These calculated values have been blurred a little, so none is exact

When one N atom in place of a host O atom with the O vacancy as its nearest neighbour in monoclinic HfO2 is calculated with approximate HSE06, the complex binding energy, N_O(+1) + v_O(+2) → N_O–v_O(+3) is 0.23 eV.

We ran approximate HSE06 on a nearest-neighbor pair of Si at an Al site and Ga in place of one Al atom in θ-Al2O3 and found that its binding energy (positive if they attract) (Ga_Al(0) + Si_Al(-1) → Ga_Al–Si_Al(-1)) is 1.14 eV.

We ran approximate HSE06 on substitutional Zr on the Sc site in the first coordination shell of a single Sc vacancy in bixbyite Sc2O3 and found that its binding energy (positive if they attract) (between neutral defects) is 3.07 eV.

We ran approximate HSE06 on Li occupying one Ga site and the S-on-N substitution side by side in wurtzite GaN and found that its location of ε(0/-1) above the valence band edge is 0.62 eV.

When a vacant O site and a single La vacancy side by side in A-La2O3 is calculated with approximate HSE06 (remark: the host may rearrange around v_La–v_O(+2); a lower state of v_La–v_O(+2) may be missing; the host may rearrange around v_La(0)), the binding energy (Fermi level at the host's own trapped hole's level) is 1.04 eV.

We ran approximate HSE06 on a single Li interstitial as a nearest neighbour of Si at a site normally held by Ge in germanium and found that its charge-neutral pair binding energy is 0.35 eV.

We ran approximate HSE06 on a Cu_Ga substitution paired with sulfur at an arsenic site in zinc-blende GaAs and found that its binding energy associated with Cu_Ga(-2) + S_As(+1) → Cu_Ga–S_As(-1) is 0.91 eV.

We ran approximate r2SCAN on migration of interstitial zirconium in SiC [F-43m] (3C, charge +2) (remark: If the spin changes on the way, to 2 unpaired electrons, the barrier in r2SCAN could be as low as 1.84 eV) and found that its activation energy for migration (in all three dimensions) is 1.85 eV.

When an empty Se lattice site directly beside Cl at a site normally held by Se in zinc-blende ZnSe is calculated with approximate HSE06 (remark: the host may rearrange around Cl_Se–v_Se(+1)), the binding energy (attraction positive) for Cl_Se(+1) + v_Se(0) → Cl_Se–v_Se(+1) is 0.35 eV.

We ran approximate r2SCAN on interstitially diffusing Mo with charge +2 in LaAlO3 [R-3c] (rhombohedral, unpaired electrons: 4) (remark: If the spin changes on the way, to 2 unpaired electrons, the barrier in r2SCAN could be as low as 0.89 eV; If the spin changes on the way, to 2 unpaired electrons, the barrier in HSE06 could be as low as 0.89 eV; If the spin changes on the way, to 0 unpaired electrons, the barrier in r2SCAN in the smaller cell could be as low as 1.03 eV; In r2SCAN, in the smaller cell, this record's own spin lies at only 1.24 eV at the highest saddle of the path with 0 unpaired electrons) and found that its migration energy (in all three dimensions) is 2.29 eV.

We ran approximate HSE06 on an O vacancy next to a missing Si atom in HfSiO4 [I41/amd] (remark: the host may rearrange around v_O–v_Si(+1); v_O–v_Si can rearrange into a lower defect; v_Si can rearrange into a lower defect) and found that its complex binding energy, v_O(+2) + v_Si(-1) → v_O–v_Si(+1) is 4.6 eV.

When nitrogen substituting for oxygen in α-quartz SiO2 is calculated with approximate HSE06, the 0/-1 charge-state transition energy above the VBM is 3.91 eV.